Surrogate-model predictions

At the estimated HSE06 level, a vacant O site adjacent to vanadium at an interstitial site in monoclinic HfO$_{2}$ (remark: shallow levels aren't counted) shows a transition level ε(2+/+) measured from the VBM of 3.41 eV. According to estimated HSE06, the Va$_{\mathrm{Ga}}$-Va$_{\mathrm{Ga}}$ associate in monoclinic Ga$_{2}$O$_{3}$ (remark: shallow levels aren't counted) has a transition level ε(2+/0) measured from the VBM of 1.26 eV.